Calculated results with some random noise added

formula	symmetry	case	method	remark	result
wurtzite GaN	-	As_N substitution next to a vacancy on the Ga site	approximate HSE06	As_N–v_Ga(0) can rearrange into a lower defect; As_N–v_Ga can rearrange into a lower defect	association energy for As_N(0) + v_Ga(0) → As_N–v_Ga(0) 4.27 eV
HfSiO4	I41/amd	Si at a site normally held by Hf adjacent to Al at a site normally held by Si	approximate HSE06	Al_Si–Si_Hf can rearrange into a lower defect	ε(-2/-3) referenced to the valence band edge 5.63 eV
Hf0.5Zr0.5O2 in hafnia's polar orthorhombic form, with Hf and Zr in alternate (001) planes	-	1NN complex of La substituting for Hf with Mg substituting for Hf	approximate HSE06	the host may rearrange around La_Hf–Mg_Hf(+1); the host may rearrange around Mg_Hf(+1); a lower state of Mg_Hf(+1) may be missing	charge-conserving binding energy for La_Hf(0) + Mg_Hf(+1) → La_Hf–Mg_Hf(+1) 1.02 eV
beta-Si3N4	-	first-neighbour pair formed by P occupying one Si site and interstitial O	approximate HSE06	the host may rearrange around O_i(-2)	pair binding energy (P_Si(+1) + O_i(-2) → P_Si–O_i(-1)) 2.31 eV
wurtzite AlN	P63mc	single N vacancy as a nearest neighbour of B on the Al sublattice	approximate HSE06	B_Al–v_N(-3) can rearrange into a lower defect; B_Al–v_N can rearrange into a lower defect	position of the -1/-3 level above the VBM 5.74 eV
fluorite CaF2	-	complex of the F vacancy and substitutional Na on the Ca site at nearest-neighbour separation	approximate HSE06	-	energy of the 0/-1 transition above the valence band top 8.07 eV
monoclinic HfO2	-	S_O-Ti_Hf pair	approximate HSE06	S_O–Ti_Hf(+6) may not be converged; the host may rearrange around S_O–Ti_Hf(+6); the host may rearrange around S_O(+6); S_O(+6) may not be converged	binding energy (positive if they attract) (S_O(+6) + Ti_Hf(0) → S_O–Ti_Hf(+6)) 1.38 eV
silicon	-	palladium at a silicon site paired with a hydrogen interstitial	approximate HSE06	-	binding energy, neutral complex from neutral partners 2.03 eV